1. FeSn3As3 (P21): ML-r2SCAN ω_p 2.09 eV
2. Ag1 Ir1 Sr1 (Imma): ML-r2SCAN ω_p 3.86 eV
3. Ge2 In1 Mg1 (P4/mmm): ML-r2SCAN ω_p 8.95 eV
4. Y2MgNiPd6 (R-3m): ML-r2SCAN ω_p 2.92 eV
5. Bi7 Ni9 Si3 (R-3m): ML-r2SCAN ω_p 3.77 eV
6. Hf3 Ir4 Zr1 (Pmm2): ML-r2SCAN, from the Fermi surface ⟨ħω_p⟩ 3.92 eV
7. Pd8 Si1 (P4/mmm): ML-r2SCAN ω_p 5.01 eV
8. H1 N3 Na1 Zr3 (Pm-3m): ML-r2SCAN ω_p 5.51 eV
9. Mo2 V4 W5 (C2/m): ML-r2SCAN ω_p 6.01 eV
10. Au1 P2 Zr1 (P4/mmm): ML-r2SCAN ω_p 5.78 eV
11. Pd1 Rh1 Si1 Ta1 (Pmmm): ML-r2SCAN ω_p 4.88 eV
12. Be1 Cr2 (P-1): ML-r2SCAN ω_p 1.66 eV
13. MgZnPtTi (Pmmm): ML-r2SCAN ω_p 3.91 eV
14. Mn3 V1 Zr2 (R-3m): ML-r2SCAN ω_p 3.13 eV
15. Ag1 Mg1 Ni1 Zr1 (F-43m): ML-r2SCAN ω_p 4.66 eV
16. Fe4 Nb1 Zr5 (P4/mmm): ML-r2SCAN ω_p 3.38 eV
17. La8Cu2V (Cm): ML-r2SCAN ω_p 1.67 eV
18. As1 S4 Sr2 (P21/m): ML-r2SCAN+rVV10 ω_p 1.92 eV
19. Co13 Cu2 (P-1): ML-r2SCAN ω_p 6.15 eV
20. Co2 In1 U2 (P4/mbm): ML-r2SCAN ω_p 2.35 eV
21. Rh8 Ru2 V1 (Pmmm): ML-r2SCAN ω_p 5.34 eV
22. Au1 In6 Sr1 (R-3): ML-r2SCAN ω_p 4.93 eV
23. Al9 Ni2 Pd13 Ru12 Sr6 (Cmm2): ML-r2SCAN ω_p 2.46 eV
24. Ga1 Sc1 Ta1 (Pmmm): ML-r2SCAN ω_p 3.84 eV
25. Ag5 Ba1 Ga2 (Immm): ML-r2SCAN ω_p 4.86 eV
26. Al1 Co9 Gd2 Mn3 P8 (P21/m): ML-r2SCAN ω_p 1.62 eV
27. Ca3 La1 Rh8 (P3m1): ML-r2SCAN ω_p 3.70 eV
28. Hf2BiSb (P4mm): ML-r2SCAN ω_p 3.94 eV
29. Mg1 Nb1 Se1 (Pnma): ML-r2SCAN ω_p 2.98 eV
30. MgPt2Zn (P63/m): ML-r2SCAN ω_p 5.55 eV
31. Y2Ni4Al5 (Fmmm): ML-r2SCAN ω_p 3.44 eV
32. Au9 Cu2 Zn1 (I41/amd): ML-r2SCAN ω_p 7.01 eV